{"compound": "Ca0.5Pb0.5SnO3/CaSnO3 heterostructure on NdGaO3(001)", "method": "an ML model of a dielectric-dependent hybrid+SOC", "remark": "this method failed a lab check", "conduction-band offset (second layer minus the first layer) [eV]": 0.1}
{"compound": "Li2Sn(OH)6", "space_group": "P63cm", "method": "ML-r2SCAN meta-GGA", "electron effective mass [m0]": 0.5}
{"compound": "MgCd4CuSe3S3", "space_group": "Cc", "method": "ML-DD-RSH-CAM with spin-orbit coupling", "estimated E_gap [eV]": 1.4}
{"compound": "Mn8Al22FePd6Rh", "space_group": "P-43m", "method": "ML-r2SCAN meta-GGA", "formation energy from the elements [eV per atom]": -0.5}
{"compound": "Ca3GaS4Br(011) surface", "space_group": "Pnma", "system": "from the bulk band edges", "method": "ML-r2SCAN+rVV10", "IP [eV]": 5.8}
{"compound": "ordered W0.25Mo0.75", "space_group": "P2/m", "system": "neutral Va_W defect, W-rich chemical potentials", "method": "ML-r2SCAN meta-GGA", "defect formation enthalpy ΔHf [eV]": 3.2}
{"compound": "perovskite YCrO3(001)/monoclinic Ga2O3(100) junction", "method": "ML-r2SCAN+rVV10 with HSE06 band edges", "valence-band offset (film minus the substrate) [eV]": 1.3}
{"compound": "Pm-3m Sc3InN(111) on I-42m Cu2CdSnTe4(001)", "method": "ML-r2SCAN+rVV10 with HSE06 band edges", "remark": "this method failed a lab check", "Schottky barrier height for electrons [eV]": 0.3}
{"compound": "graphite–monolayer GeSe interface", "method": "ML-r2SCAN+rVV10", "unrelaxed work of separation W_sep [J/m^2]": 0.4}
{"compound": "BaZnGa(100) surface", "space_group": "Pbam", "method": "ML-r2SCAN meta-GGA", "workfunction [eV]": 2.2}
{"compound": "KNbO3/Ca0.5Pb0.5Zr0.5Sn0.5O3 heterostructure on Ca0.5Pb0.5Zr0.5Sn0.5O3(001)", "method": "an ML model of a dielectric-dependent hybrid+SOC", "remark": "this method failed a lab check", "valence-band offset (first layer minus the second layer) [eV]": -0.6}
{"compound": "ZnSnSb2", "space_group": "I-42d", "system": "(101) surface, from the bulk band edges", "method": "ML-r2SCAN meta-GGA", "IP [eV]": 4.3}
{"compound": "Ir2HfIn", "space_group": "Fm-3m", "method": "ML-r2SCAN meta-GGA", "formation energy from the elements [eV per atom]": -0.7}
{"compound": "Sc5Si3 on Si(001), with segregated Sr", "method": "ML-r2SCAN with HSE06 band edges", "remark": "this method failed a lab check", "Schottky barrier height for electrons [eV]": 0.1}
{"compound": "ZnGaAlO4", "space_group": "Imma", "system": "N_O defect", "method": "an ML model of the study of a defect (r2SCAN, against HSE06's band edges)", "remark": "further charges may be stable", "defect formation energy at mid-gap under the most favorable growth conditions [eV]": 2.5}
{"compound": "KTlSe", "space_group": "P-1", "method": "ML-r2SCAN+rVV10", "electron effective mass [m0]": 0.5}
{"compound": "Ti6BeBi(201) surface", "space_group": "Pm-3", "method": "ML-r2SCAN meta-GGA", "workfunction [eV]": 3.8}
{"compound": "Ti3ReAsN4", "space_group": "P63/mmc", "method": "ML-r2SCAN meta-GGA", "estimated E_gap [eV]": 0.0}
{"compound": "crystalline Ni3Tc electrode on amorphous Al2O3, with 4.5 O/nm² at the interface", "method": "ML-r2SCAN meta-GGA", "remark": "a learned potential made the glass", "unrelaxed work of separation [J/m^2]": 1.9}
{"compound": "ordered Mg0.2Cd0.8S", "space_group": "P21/m", "system": "neutral Va_Mg defect, Mg-rich chemical potentials", "method": "ML-r2SCAN+rVV10", "defect formation enthalpy ΔHf [eV]": 6.0}
{"compound": "In0.0625Al0.9375As/GaAs0.3125P0.6875 heterostructure on In0.125Ga0.875As(001)", "method": "ML-HSE06+SOC", "remark": "this method failed a lab check", "valence-band offset (first layer minus the second layer) [eV]": -0.4}
{"compound": "Ra2Ca3Mg35O40", "space_group": "Cm", "method": "ML-HSE06 hybrid DFT", "estimated E_gap [eV]": 5.0}
{"compound": "EuAl2Cl8", "space_group": "P2/c", "method": "ML-r2SCAN+rVV10", "estimated E_gap [eV]": 1.9}
{"compound": "Na3H5Se4O16", "space_group": "P-1", "method": "ML-r2SCAN meta-GGA", "electron effective mass [m0]": 0.6}
{"compound": "K4Rb7AgO2", "space_group": "P4/m", "method": "ML-r2SCAN meta-GGA", "formation energy from the elements [eV per atom]": -0.4}
{"compound": "CaMnNBr", "space_group": "Pmmn", "method": "ML-r2SCAN meta-GGA", "estimated E_gap [eV]": 1.3}
{"compound": "Na4Li2Lu4O9", "space_group": "P21/m", "method": "ML-HSE06 hybrid DFT", "formation energy from the elements [eV per atom]": -2.7}
{"compound": "δ-Ni2Si(101)/orthorhombic BaI2(100) contact", "method": "ML-r2SCAN+rVV10 with HSE06 band edges", "remark": "this method failed a lab check", "Schottky barrier height for electrons [eV]": 1.7}
{"compound": "Nb(110)/PtCoO2(01−12) (delafossite type) stack", "method": "ML-r2SCAN+rVV10", "remark": "this method failed a lab check", "W_sep [J/m^2]": 4.0}
{"compound": "CaLu2O4", "space_group": "Pna21", "system": "W_Ca defect, defect formation energy minimized over growth conditions", "method": "ML-r2SCAN with HSE06 band edges", "remark": "further charges may be stable", "defect formation energy at mid-gap [eV]": 0.6}
{"compound": "Th2U2O5As10(001) surface", "space_group": "P-1", "method": "ML-r2SCAN meta-GGA", "workfunction [eV]": 4.8}
{"compound": "RbCuHfSeS2", "space_group": "Cmcm", "system": "T/K = 300", "method": "ML-r2SCAN+rVV10", "lattice thermal conductivity κ_pure of isotopically pure material [W m⁻¹ K⁻¹]": 2.7}